Machine-learning estimates, not calculations

m-HfO$_{2}$, $\mathrm{V_{O}}$–$\mathrm{Si_{O}}$ pair by ML-predicted HSE06 (remark: shallow levels aren't counted) → (8+/6+) charge transition level above the VBM 1.27 eV